Formula  Functional  Remark  Energy per unit area required to separate the layers [J/m2]
stack of two NiS monolayers  ML-r2SCAN+rVV10  this method failed a lab check  0.45
stack of two SiS monolayers  ML-r2SCAN+rVV10  this method failed a lab check  0.28
stack of two HgBi2S4 monolayers  ML-r2SCAN+rVV10  this method failed a lab check  0.50
stack of two AlSbTe3 monolayers  ML-r2SCAN+rVV10  this method failed a lab check  0.26
stack of two EuSe monolayers  ML-r2SCAN+rVV10  this method failed a lab check  0.34
stack of two OsTe5 monolayers  ML-r2SCAN+rVV10  this method failed a lab check  0.41
stack of two GaP monolayers  ML-r2SCAN+rVV10  this method failed a lab check  0.35
bilayer YSe3  ML-r2SCAN+rVV10  this method failed a lab check  0.37
stack of two VCl2 monolayers  ML-r2SCAN+rVV10  this method failed a lab check  0.20
stack of two VRuS4 monolayers  ML-r2SCAN+rVV10  this method failed a lab check  0.38
stack of two Zr5P2Te4 monolayers  ML-r2SCAN+rVV10  this method failed a lab check  0.38
bilayer Nb2PdTe6  ML-r2SCAN+rVV10  this method failed a lab check  0.36
stack of two Mg3AsSe4I monolayers  ML-r2SCAN+rVV10  this method failed a lab check  0.25
stack of two ScI3 monolayers  ML-r2SCAN+rVV10  this method failed a lab check  0.19
stack of two NbOCl2 monolayers  ML-r2SCAN+rVV10  this method failed a lab check  0.22
stack of two STe monolayers  ML-r2SCAN+rVV10  this method failed a lab check  0.33